Estimated by a model fitted to DFT

Crystal; Theory; Remark; Work of separation [J/m²]
Pm-3m HoMg(100) on I41/a SrWO4(001); surrogate r²SCAN+rVV10; this method failed a lab check: work of separation; 2.52
WSi₂(101) (I4/mmm)/K₂Se(110) (Fm-3m); surrogate r²SCAN+rVV10; this method failed a lab check: work of separation; 0.75
Pm-3m TmTl(111) on F-43m SiC(111)A; surrogate r²SCAN+rVV10; this method failed a lab check: work of separation; 3.55
HfO₂(100) (P4₂/nmc)/ZnSe₂(110) (Pa-3); surrogate r²SCAN+rVV10; -; 0.92
RuAl(111) (Pm-3m)/Cu(110) (Fm-3m); surrogate r²SCAN+rVV10; -; 4.41
MoB₂(01-12) (R-3m)/WB₂(10-12) (P6₃/mmc); surrogate r²SCAN+rVV10; -; 4.33
SrNbO₃(101) (Pnma)/MgO(100) (Fm-3m); surrogate r²SCAN+rVV10; this method failed a lab check: work of separation; 2.07
Ga₂AsP(100) (P-4m2) [zincblende (110)]/CuGaS₂(101) (I-42d); surrogate r²SCAN+rVV10; -; 0.78